Machine-learning estimates for known or invented materials:

At the ML-r²SCAN+rVV10 level, a (130)-oriented surface of anilite (Cu7S4) shows an E_vac − EF of 5.4 eV.
At the ML-r²SCAN level, Rh3Ru4(10-17) (R-3m) shows an E_vac − EF of 4.9 eV.
According to ML-r²SCAN with HSE06 band edges, B vacancy in Li2SiB3 (R-3m) (remark: further charges may be stable) has a (0/-) charge transition level above the VBM of 1.6 eV.
At the ML-r²SCAN+rVV10 level, TlSbS2 (C2/m) shows a CBM effective mass of 0.3 m_0.
At the ML-r²SCAN+rVV10 with HSE06 band edges level, tetragonal GeO2(101)/sulvanite-type Cu3VSe4(110) shows a valence band offset (GeO2 relative to Cu3VSe4) of -2.8 eV.
At the ML-r²SCAN level, NbNiAl (Amm2) shows a bulk modulus B of 186 GPa.
At the ML-r²SCAN level, the Ti–V antisite pair in TiV7Cr4W6 (Fd-3m) (charge: 0) shows a formation energy of a close antisite pair of -0.1 eV.
According to ML-r²SCAN+rVV10, a dilute Zr solute in Sb (R-3m) has a solution energy E_sol (elemental solute reference) of 0.3 eV.
At the ML-r²SCAN level, CdSrS2 (I-42d) (at a temperature of 300 K) shows a κL (isotopically pure) of 1.6 W m⁻¹ K⁻¹.
According to ML-r²SCAN+rVV10, Tl2AgLuCl6 (Fm-3m) has an effective hole mass of 1.2 m_0.
According to ML-r²SCAN+rVV10 with HSE06 band edges, cubic RhSi(110)/orthorhombic Ba2ZnBi2(110) (remark: this method failed a lab check) has a ΦBn of 0.2 eV.
According to ML-HSE, the (01-12) surface of ZnCa3OsO6 (R-3c) (from the bulk band edges) has an ionization potential (IP) of 3.5 eV.